double-layer AuSe / ML-r2SCAN+rVV10 (remark: this method failed a lab check) / work of separation 0.400 J/m²
double-layer MgAsSe₃ / ML-r2SCAN+rVV10 (remark: this method failed a lab check) / work of separation 0.242 J/m²
bilayer CuTe2I / ML-r2SCAN+rVV10 (remark: this method failed a lab check) / work of separation 0.301 J/m²
double-layer Ta₂LiTe₄ / ML-r2SCAN+rVV10 (remark: this method failed a lab check) / work of separation 0.378 J/m²
double-layer VTe₂ / ML-r2SCAN+rVV10 (remark: this method failed a lab check) / work of separation 0.361 J/m²
bilayer Cl2Se2O / ML-r2SCAN+rVV10 (remark: this method failed a lab check) / work of separation 0.234 J/m²
double-layer CdCl₂ / ML-r2SCAN+rVV10 (remark: this method failed a lab check) / work of separation 0.181 J/m²
bilayer Fe3S4 / ML-r2SCAN+rVV10 (remark: this method failed a lab check) / work of separation 0.381 J/m²
double-layer NbCoTe₄ / ML-r2SCAN+rVV10 (remark: this method failed a lab check) / work of separation 0.365 J/m²
double-layer NaNb₂S₄ / ML-r2SCAN+rVV10 (remark: this method failed a lab check) / work of separation 0.370 J/m²
double-layer BiSe₂ / ML-r2SCAN+rVV10 (remark: this method failed a lab check) / work of separation 0.338 J/m²
double-layer Na₂Hf(OH)₆ / ML-r2SCAN+rVV10 (remark: this method failed a lab check) / work of separation 0.456 J/m²